Values estimated by a neural network for materials that may not exist (not simulated directly)

When orthorhombic Cs$_2$S$_3$(110) covered by cubic HfIr$_3$(100) is calculated with ML-r²SCAN+rVV10 (remark: this method failed a lab check), the work of separation (WoS) is 1.82 J/m2.
When Nb$_2$SiW$_3$ [P6$_3$/mmc] is calculated with ML-DFT-r2SCAN, the estimated band gap is 0.00 eV.
When Tl3BiF6 [I-43m] is calculated with ML-DFT-r2SCAN (remark: without LO-TO splitting), the top zone-centre optical mode is 415 1/cm.
When CsHgO$_{16}$P$_5$Si [C2/m] is calculated with ML-DFT-r2SCAN, the hole effective mass m$_p$* is 6.0 m_0.
When Al$_2$BeInSbSe$_4$ [P1] is calculated with ML-DFT-HSE06, the estimated band gap is 2.41 eV.
We ran ML-r²SCAN+rVV10 with HSE06 band edges on Fm-3m NdTe(100) on Pm-3m BaZrO3(100) (remark: this method failed a lab check; 4f levels left out) and found that its n-type Schottky barrier is 0.21 eV.
We ran ML-DFT-r2SCAN on Nb$_{13}$Zr$_3$ [Pm$\bar{3}$m] and found that its bulk modulus B$_0$ is 152 GPa.
When CoMn$_2$Si$_3$ [P2$_1$2$_1$2$_1$] is calculated with ML-DFT-r2SCAN, the free-carrier plasma frequency is 1.58 eV.
When a neutral vacant cobalt site in AlCo$_2$ [Fd$\bar{3}$m] (Co-rich limit) is calculated with ML-DFT-r2SCAN, the defect formation energy is 1.17 eV.
We ran ML-DFT-r2SCAN on a largely disordered BePt electrode on a-ZrO$_2$, with 4.5 interfacial O atoms per nm² (remark: a learned potential made the glass; this method failed a lab check) and found that its effective workfunction Φ$_{eff}$ is 4.41 eV.
When the Tc impurity in HCP Co at T = 850 K is calculated with ML-DFT-r2SCAN, the segregation free energy at grain boundaries (ΔF$_{seg}$) is -0.22 eV.
When BaCaNdBiO6 [P-1] is calculated with ML-DFT-r2SCAN, the hole effective mass m$_p$* is 4.0 m_0.
We ran ML-r²SCAN+rVV10 on Mg$_2$S$_4$Sn [I$\bar{4}$2m] (T = 300 K) and found that its κ$_L$ (isotopically pure) is 7.0 W m-1 K-1.
We ran ML-DFT-r2SCAN on an isolated Ta solute atom in Rh and found that its heat of solution ΔH$_{sol}$ from the pure element is -2.29 eV.
When the junction between Ge and Zn$_{0.8125}$Mg$_{0.1875}$S$_{0.375}$Se$_{0.625}$, pseudomorphic on GaAs(001) is calculated with ML-HSE06+SOC (remark: this method failed a lab check), the conduction band lineup (Zn$_{0.8125}$Mg$_{0.1875}$S$_{0.375}$Se$_{0.625}$ measured from Ge) is 0.11 eV.
When one aluminum and one rhodium atom with their lattice sites swapped in AlRh$_2$ [Fm$\bar{3}$m] (charge: 0) is calculated with ML-DFT-r2SCAN, the energy cost of swapping two nearby atoms is 1.42 eV.